Sr2SbF [Pmmn, No. 59]; ML-r²SCAN; electron effective mass m*: 0.43 m_0
RbBa2PaO5 [P2/c, No. 13]; ML-r²SCAN; high-frequency dielectric constant ε∞: 3.61